README: all listed values are machine-learned estimates of what the stated method would give and should not be cited as calculations or measurements. Some random noise has been added.

In the case of a complex of a sulfur dopant on an oxygen site and an interstitial tantalum atom (S<sub>O</sub>–Ta<sub>i</sub>) in cassiterite (tin(IV) oxide), the association energy (> 0 is attractive) for neutral defects from surrogate HSE06 is 0.4 eV.
For a vacancy with two C and two B on neighbouring lattice sites in Si-I (remark: all defects neutral), the cumulative binding energy expected from surrogate HSE06 is about 2.35 eV.
Surrogate HSE06 binding energy Eb (positive means attraction) for neutral defects for a Ru_Ge-Scᵢ pair in zincblende Si₀.₅Ge₀.₅ (F-43m, an ordered alloy): about 1.6 eV.
The surrogate HSE06 prediction for the binding energy Eb (isolated defects minus complex) for neutral defects of the complex formed by a vacant C site and an interstitial Zr atom in zinc-blende silicon carbide is about 4.48 eV.
The surrogate r²SCAN result for the segregation energy of the Cr_i defect at the interface that SiGe(100) forms with Dy₂O₃ (remark: an idealized interface; a learned potential made the glass) is -2.48 eV.
